1. hexagonal Sc₃Pt₂Zn₃ (#189): ML-r2SCAN imaginary dielectric function ε2 (interband only) at 0.5 eV 100
2. monoclinic Sr₂SnSe₂S₂ (#11): ML-r2SCAN+rVV10 cell volume per atom 27.5 Å3/atom
3. FrLiCr2O4 (C2): ML-r2SCAN me* (DOS) 3.9 mₑ
4. CsInO2 (C2/c): ML-r2SCAN with spin–orbit coupling energy separation of the spin-split conduction bands 0.0 meV
5. tetragonal Ta₄Al (#139): ML-r2SCAN cell volume per atom 17.6 Å3/atom
6. rhombohedral BaLa₂VO₆ (#148): ML-r2SCAN+U me* (DOS) 5.9 mₑ
7. CoFe2Br6 (P21/c): ML-r2SCAN+U T_ord (mean field) 60 K
8. monoclinic C₇H₁₂O₁₀SeZn (#9): ML-r2SCAN+rVV10 bulk modulus of elasticity 19 GPa